Estimates from a network trained on simulations for known or invented materials (not simulated directly)

| compound | symmetry | functional | estimated smallest direct gap [eV] |
|---|---|---|---|
| NiMg(PO4)2 | #6 | ML-r²SCAN+U | 0.51 |